Estimates, from a fitted model

Columns: ML-estimated bulk modulus B [GPa]; ML-estimated temperature of fusion [K]; ML-estimated linear thermal expansion coefficient [10⁻⁶/K]
Ba₀.₀₈Ni₀.₉₂CO₃ is 123 1400 12.6
Zr0.6Y0.4Si is 116 2200 9.6
TmMn₃As₃ is 64 1500 14.3
LiFeP₀.₄₈Ge₀.₅₂ is 73 1200 17.4
La₂Sn₄WO₁₂ is 86 1500 9.5
Tb₀.₁₅Tm₀.₈₅ is 43.4 1600 11.6
Cr₆P (R3̄m) is 162 1700 11.5
CaS2O7 is 25.3 790 18.7
Hf₀.₆Zr₀.₄N₀.₈ is 227 2900 6.8
SbN (antimony mononitride) is 51 1000 10.9
BiCdF₉KTl is 48.7 860 20.4
Sc₁₁Ni₄ (Fm3̄m) is 73 1200 13.6
Sr0.2Ba0.8Sn5 (P6/mmm) is 39.2 810 18.7
La4Tm2S9 is 76 1900 12.5